{"compound": "amorphous La60Al40 oxynitride with 27% N", "method": "ML-r2SCAN+rVV10", "remark": "a learned potential made the glass", "modulus of elasticity [GPa]": 91}
{"compound": "tetragonal SrCdTiPt₂", "space_group": "I-4m2, No. 119", "method": "ML-DFT (r2SCAN)", "ħω_p [eV]": 2.9}
{"compound": "Si₁₋ₓGeₓ (x = 0.875)/In₀.₃₁₂₅Al₀.₅₆₂₅Ga₀.₁₂₅P heterojunction, pseudomorphic on GaAs(001)", "method": "ML-HSE06 + SOC", "remark": "this method failed a lab check", "valence band lineup (Si₀.₁₂₅Ge₀.₈₇₅ measured from In₀.₃₁₂₅Al₀.₅₆₂₅Ga₀.₁₂₅P) [eV]": 1.2}
{"compound": "orthorhombic Ag₄ClF₃", "space_group": "Pmmn, No. 59", "method": "ML-DFT (r2SCAN)", "effective mass of a hole (m*h) [m₀]": 1.6}
{"compound": "GaAs₁₋ₓSbₓ (x = 0.6875)/Si₁₋ₓGeₓ (x = 0.8125) heterojunction, pseudomorphic on GaSb(110)", "method": "ML-HSE06 + SOC", "remark": "this method failed a lab check", "valence band lineup (GaAs₀.₃₁₂₅Sb₀.₆₈₇₅ measured from Si₀.₁₈₇₅Ge₀.₈₁₂₅) [eV]": -0.2}
{"compound": "rhombohedral K₃SbSeTe₃", "space_group": "R3c, No. 161", "method": "ML-r2SCAN+rVV10", "effective mass of a hole (m*h) [m₀]": 1.1}
{"compound": "AgMg(110) on CaMoO4(001) (scheelite structure)", "method": "ML-r2SCAN+rVV10", "remark": "this method failed a lab check", "W_sep [J/m²]": 0.8}
{"compound": "tetragonal AgIn₃P₂Se₂", "space_group": "P-4m2, No. 115", "system": "Si-for-P substitution (Si_P)", "method": "ML-hybrid DFT (HSE06)", "remark": "further charges may be stable", "acceptor level (0/-) above Ev [eV]": 0.2}
{"compound": "Y4Hf3Ga5Si6Ni11", "space_group": "F-43m", "method": "ML-DFT (r2SCAN)", "mean linear CTE at 300 K [ppm/°C]": 10}
{"compound": "orthorhombic ScBGe", "space_group": "Cmcm, No. 63", "system": "(151) surface plane", "method": "ML-DFT (r2SCAN)", "work function Φ [eV]": 4.0}
{"compound": "monoclinic K₃CaCu₃P₆", "space_group": "C2/m, No. 12", "method": "ML-DFT (r2SCAN)", "shear modulus of elasticity [GPa]": 27}
{"compound": "trigonal NaY₂PSe₂", "space_group": "P-3m1, No. 164", "system": "(01-12) surface plane", "method": "ML-r2SCAN+rVV10", "ionisation energy [eV]": 4.6}
{"compound": "monoclinic RbTiCdCl₆", "space_group": "C2/c, No. 15", "method": "ML-r2SCAN+U+rVV10", "effective mass of a hole (m*h) [m₀]": 16}
{"compound": "Sc2Rh5SnB2", "space_group": "P-4", "system": "(101) surface", "method": "ML-DFT (r2SCAN)", "work function Φ [eV]": 3.9}
{"compound": "In₀.₂₅Al₀.₅₆₂₅Ga₀.₁₈₇₅As/InₓGa₁₋ₓP (x = 0.5625) heterojunction, pseudomorphic on In₀.₁₂₅Al₀.₈₇₅Sb(001)", "method": "ML-HSE06 + SOC", "remark": "this method failed a lab check", "valence band lineup (In₀.₂₅Al₀.₅₆₂₅Ga₀.₁₈₇₅As measured from In₀.₅₆₂₅Ga₀.₄₃₇₅P) [eV]": 0.0}
{"compound": "GaN(10-10) contacted by PdSn₄", "method": "ML-r2SCAN with HSE06 band edges", "remark": "this method failed a lab check", "electron Schottky barrier [eV]": 1.1}
{"compound": "monoclinic EuLaMoTcO₆", "space_group": "Pc, No. 7", "method": "ML-r2SCAN+U", "shear modulus of elasticity [GPa]": 72}
{"compound": "orthorhombic BaCu₂GeTe₄", "space_group": "Ama2, No. 40", "system": "(110) surface plane", "method": "ML-r2SCAN+rVV10", "ionisation energy [eV]": 4.8}
{"compound": "amorphous Si79P11Ca10 oxide", "method": "ML-r2SCAN+rVV10", "remark": "a learned potential made the glass", "density (d) [g cm⁻³]": 2.3}
{"compound": "triclinic niobium dioxide fluoride (NbO₂F)", "space_group": "P-1, No. 2", "method": "ML-hybrid DFT (HSE06)", "estimated electronic band gap [eV]": 4.0}
{"compound": "triclinic InAg₂BiO₄", "space_group": "P-1, No. 2", "method": "ML-DFT (r2SCAN)", "compression modulus [GPa]": 86}
{"compound": "monoclinic Na₃Ra₅Nb₄Si₄O₂₄", "space_group": "C2, No. 5", "system": "(001) surface plane", "method": "ML-DFT (r2SCAN)", "γ_surf [J/m²]": 0.7}
{"compound": "ZrC(001)–Mo(110) interface", "method": "ML-r2SCAN+rVV10", "remark": "this method failed a lab check", "W_sep [J/m²]": 3.4}
{"compound": "Cd3SiSb6", "space_group": "Pnn2", "system": "(010) surface", "method": "ML-r2SCAN+rVV10", "ionisation energy [eV]": 4.6}
{"compound": "tetragonal Mg₂B₂₄W", "space_group": "P-4n2, No. 118", "system": "B vacancy (V_B)", "method": "ML-r2SCAN with HSE06 band edges", "remark": "further charges may be stable", "acceptor level (0/-) above Ev [eV]": 0.8}
{"compound": "tetragonal Sr₂MgMnBi₄", "space_group": "I-4m2, No. 119", "method": "ML-r2SCAN+rVV10", "estimated electronic band gap [eV]": 0.0}
{"compound": "monoclinic ordered Sn₀.₇₅Ge₀.₂₅Se", "space_group": "Pm, No. 6", "method": "ML-r2SCAN+rVV10", "formation energy [eV/atom]": -0.4}
{"compound": "orthorhombic ZnSnZrS₄", "space_group": "Imma, No. 74", "method": "ML-DFT (r2SCAN)", "compression modulus [GPa]": 68}
{"compound": "cubic Cs₂NaP₃O₉", "space_group": "P2₁3, No. 198", "system": "(210) surface plane, from the bulk band edges", "method": "ML-DFT (r2SCAN)", "ionisation energy [eV]": 6.8}
{"compound": "triclinic ordered Sr₀.₅Ca₀.₅Nb₂Sn₀.₅Ge₀.₅O₈", "space_group": "P-1, No. 2", "method": "ML-DFT (PBEsol)", "shear modulus of elasticity [GPa]": 58}
{"compound": "K2NaVOF5", "space_group": "I4mm", "method": "ML-r2SCAN+U", "CBM effective mass [m₀]": 17}
{"compound": "amorphous SiO₂/HfO₂ interface modified by an oxide layer of 75 at.% Ti and 25 at.% Y on a cation basis", "method": "ML-DFT (r2SCAN)", "remark": "a learned potential made the glass; this method failed a lab check; the HfO2 is largely crystalline", "threshold voltage shift [V]": -0.12}